{"compound": "K (110)/La₂SiO₅ (100) stack", "method": "ML-r²SCAN+rVV10", "remark": "this method failed a lab check", "interfacial work of separation [J/m²]": 0.53}
{"compound": "dysprosium zirconium sulfide (Dy₂ZrS₅)", "space_group": "No. 62", "method": "ML-DFT-r2SCAN", "G [GPa]": 50}
{"compound": "CaAlNbO5", "space_group": "C2/c", "method": "ML-DFT-r2SCAN", "remark": "without LO-TO splitting", "highest phonon wavenumber at q = 0 (without LO–TO splitting) [cm⁻¹]": 919}
{"compound": "CaPt6Ge", "space_group": "P4/mmm", "system": "(112) surface", "method": "ML-DFT-r2SCAN", "work function Φ [eV]": 4.61}
{"compound": "Rb2CrSe2", "space_group": "Ibam", "system": "interstitial Se, in the growth that favours it most", "method": "ML-r²SCAN+rVV10 with HSE06 band edges", "remark": "further charges may be stable", "formation energy (E_F = E_g/2) [eV]": 0.81}
{"compound": "ScSbS₃", "space_group": "No. 160", "method": "ML-r²SCAN+rVV10", "E_f [eV/atom]": -1.20}
{"compound": "Fe2ZnC", "space_group": "R3m", "system": "(0001) surface", "method": "ML-DFT-r2SCAN", "E_surf [J/m²]": 1.68}
{"compound": "Ge", "space_group": "R-3m", "system": "(0001) surface", "method": "ML-r²SCAN+D4", "work function Φ [eV]": 4.75}
{"compound": "Pd (111)/1L SnSe₂", "method": "ML-r²SCAN+rVV10 with HSE06 band edges", "remark": "this method failed a lab check", "electron Schottky barrier [eV]": 0.15}
{"compound": "copper barium selenide (CuBa₅Se₈)", "space_group": "No. 216", "method": "ML-DFT-r2SCAN", "plasma energy [eV]": 1.45}
{"compound": "amorphous Fe77P14Si9", "method": "ML-DFT-r2SCAN", "remark": "a learned potential made the glass; the modulus is about 15% above a fully relaxed glass's", "modulus of elasticity in tension [GPa]": 152}
{"compound": "Be₆Ge₂SiO₁₂", "space_group": "No. 2", "method": "ML-r²SCAN, quasi-harmonic to first order", "r²SCAN orientation-averaged coefficient of linear thermal expansion at 300 K [ppm/K]": 3.0}
{"compound": "bismuth indium selenide (BiInSe₃)", "space_group": "No. 11", "method": "ML-r²SCAN+rVV10", "predicted energy gap [eV]": 0.98}
{"compound": "C4H6LiN3", "space_group": "I-42d", "method": "ML-r²SCAN+rVV10", "m_h* [mₑ]": 8.1}
{"compound": "Se₂Zn₂Cd", "space_group": "No. 166", "method": "ML-DFT-r2SCAN", "G [GPa]": 22.9}
{"compound": "Pt₃Sn (111)/Ta-terminated tungsten carbide-type TaN (0001) stack", "method": "ML-r²SCAN+rVV10", "remark": "this method failed a lab check", "interfacial work of separation [J/m²]": 5.20}
{"compound": "amorphous Ta58Bi32Ti10 oxide", "method": "ML-DFT-r2SCAN", "remark": "a learned potential made the glass", "static relative permittivity": 23.8}
{"compound": "RbSrMoO4", "space_group": "Cc", "system": "O vacancy", "method": "ML-DD-RSH-CAM", "remark": "further charges may be stable", "acceptor ionization energy (0/1-) [eV]": 2.93}
{"compound": "Sn3V2O11", "space_group": "C2/c", "method": "ML-r²SCAN+U", "E_f [eV/atom]": -2.04}
{"compound": "melt-quenched amorphous TiO₂–ZrO₂–HfO₂ (52 mol% TiO₂, 24 mol% ZrO₂, 24 mol% HfO₂)", "method": "ML-r²SCAN+rVV10", "remark": "a learned potential made the glass", "modulus of elasticity in tension [GPa]": 134}
{"compound": "Np2Ti2O5Se2", "space_group": "I4/mmm", "method": "ML-DFT-HSE06", "predicted energy gap [eV]": 0.43}
{"compound": "SrZr0.25Ti0.75O3/CaHfO3 on K0.5Na0.5NbO3(001)", "method": "an ML model of a dielectric-dependent hybrid + SOC", "remark": "this method failed a lab check", "barrier height for electrons going from SrZr₀.₂₅Ti₀.₇₅O₃ to CaHfO₃ [eV]": 2.62}
{"compound": "α-tantalum metal", "system": "dilute solid solution of hafnium", "method": "ML-DFT-r2SCAN", "enthalpy of solution from the pure element [eV]": 0.50}
{"compound": "Lu (0001) (P6₃/mmc)/NiWO₄ (120) (P2/c) interface", "method": "ML-r²SCAN+rVV10", "remark": "this method failed a lab check", "interfacial work of separation [J/m²]": 4.33}